Surrogate-model predictions

{"formula": "Sr(111) bonded to corundum-structured Al2O3(01−12)", "xc": "surrogate r2SCAN+rVV10", "remark": "this method failed a lab check: a work of adhesion's change between two substrates", "work of separation [J/m²]": 1.02}
{"formula": "Pnma TiB(001) on C2/c LuNbO4(110)", "xc": "surrogate r2SCAN+rVV10", "remark": "this method failed a lab check: work of separation", "work of separation [J/m²]": 2.58}
{"formula": "tetragonal YSi2(001) on top of cubic HfPdSn(100)", "xc": "surrogate r2SCAN+rVV10", "remark": "this method failed a lab check: work of separation", "work of separation [J/m²]": 2.51}
{"formula": "hexagonal Nb4AlC3(0001) on top of cubic Nb3Pt(111)", "xc": "surrogate r2SCAN+rVV10", "work of separation [J/m²]": 4.13}
{"formula": "CuZn(110) bonded to Nb2O5(111)", "xc": "surrogate r2SCAN+rVV10", "remark": "this method failed a lab check: a work of adhesion's change between two substrates", "work of separation [J/m²]": 0.69}
{"formula": "cubic Co2MnGa(110) on top of tetragonal ZnF2(100)", "xc": "surrogate r2SCAN+rVV10", "remark": "this method failed a lab check: work of separation", "work of separation [J/m²]": 0.86}
{"formula": "Pnma MgB4(001) on Cmcm BaPdS2(010)", "xc": "surrogate r2SCAN+rVV10", "work of separation [J/m²]": 1.25}
{"formula": "cubic BAs(100) on top of cubic MgTe2(100)", "xc": "surrogate r2SCAN+rVV10", "work of separation [J/m²]": 1.17}
{"formula": "β-Co(111) on top of orthorhombic Ta5B6(010)", "xc": "surrogate r2SCAN+rVV10", "work of separation [J/m²]": 5.76}
{"formula": "cubic VH2(110) on top of cubic Rb2SnCl6(110)", "xc": "surrogate r2SCAN+rVV10", "remark": "this method failed a lab check: work of separation", "work of separation [J/m²]": 1.09}
{"formula": "L12 ScRh3(110) on top of cubic SrTiO3(110)", "xc": "surrogate r2SCAN+rVV10", "remark": "this method failed a lab check: work of separation", "work of separation [J/m²]": 1.79}
{"formula": "hexagonal TaS2(0001) on top of cubic HfC(100)", "xc": "surrogate r2SCAN+rVV10", "work of separation [J/m²]": 1.01}
{"formula": "monoclinic Ir4Si5(100) on top of cubic GeTe(111)", "xc": "surrogate r2SCAN+rVV10", "remark": "this method failed a lab check: work of separation", "work of separation [J/m²]": 1.22}
{"formula": "P6/mmm ZrB2(0001) on I41/a CaWO4(001)", "xc": "surrogate r2SCAN+rVV10", "remark": "this method failed a lab check: work of separation", "work of separation [J/m²]": 1.98}
{"formula": "CdI2-type PdTe2(0001) on top of hexagonal close-packed Lu(0001)", "xc": "surrogate r2SCAN+rVV10", "work of separation [J/m²]": 2.58}
{"formula": "Cmcm Hf3AlN(010) on P-6m2 WC(10-11)", "xc": "surrogate r2SCAN+rVV10", "work of separation [J/m²]": 4.31}
{"formula": "P63/mmc CuS(0001) on Pm-3m ErMg(110)", "xc": "surrogate r2SCAN+rVV10", "work of separation [J/m²]": 3.43}
{"formula": "H-phase Ti2AlN(10-10) on top of hexagonal Hf2S(10-10)", "xc": "surrogate r2SCAN+rVV10", "work of separation [J/m²]": 1.48}
{"formula": "trigonal La2O2S(01-11) on top of orthorhombic AgCuS(010)", "xc": "surrogate r2SCAN+rVV10", "work of separation [J/m²]": 0.76}
{"formula": "cubic HfN(100) on top of cubic TbHg(100)", "xc": "surrogate r2SCAN+rVV10", "work of separation [J/m²]": 2.4}
{"formula": "cubic TbHg(111) on top of tetragonal NbPd3(101)", "xc": "surrogate r2SCAN+rVV10", "work of separation [J/m²]": 3.66}
{"formula": "orthorhombic ZrGe2(010) on top of rhombohedral Bi2Te3(0001)", "xc": "surrogate r2SCAN+rVV10", "remark": "this method failed a lab check: work of separation", "work of separation [J/m²]": 1.14}
{"formula": "Fe(110) bonded to Y2SiO5(001)", "xc": "surrogate r2SCAN+rVV10", "remark": "this method failed a lab check: a work of adhesion's change between two substrates", "work of separation [J/m²]": 1.11}
{"formula": "CaCu5-type ThIr5(10-10) on top of tetragonal AgGaSe2(110)", "xc": "surrogate r2SCAN+rVV10", "remark": "this method failed a lab check: work of separation", "work of separation [J/m²]": 2.72}
{"formula": "tetragonal Nb4N5(001) on top of tetragonal Zr9S2(001)", "xc": "surrogate r2SCAN+rVV10", "work of separation [J/m²]": 3.46}
{"formula": "hexagonal HfB2(0001) on top of face-centered cubic Th(111)", "xc": "surrogate r2SCAN+rVV10", "work of separation [J/m²]": 4.56}
{"formula": "body-centered cubic Mo(110) on top of monoclinic BiO2(111)", "xc": "surrogate r2SCAN+rVV10", "remark": "this method failed a lab check: work of separation", "work of separation [J/m²]": 5.69}
{"formula": "Cmcm ScGe(001) on Im-3m W(111)", "xc": "surrogate r2SCAN+rVV10", "work of separation [J/m²]": 3.65}
{"formula": "hexagonal Ti(10-11) on top of antifluorite Na2O(110)", "xc": "surrogate r2SCAN+rVV10", "remark": "this method failed a lab check: work of separation", "work of separation [J/m²]": 2.13}
{"formula": "B2 TmTl(110) on top of cubic AlP(100)", "xc": "surrogate r2SCAN+rVV10", "remark": "this method failed a lab check: work of separation", "work of separation [J/m²]": 1.94}
{"formula": "Mg(0001) bonded to VC(001)", "xc": "surrogate r2SCAN+rVV10", "remark": "this method has passed no lab check, and failed one on pairs that react", "work of separation [J/m²]": 1.88}
{"formula": "I4/mcm Hf2Si(001) on R-3m CuAlO2(11-20)", "xc": "surrogate r2SCAN+rVV10", "remark": "this method failed a lab check: work of separation", "work of separation [J/m²]": 2.3}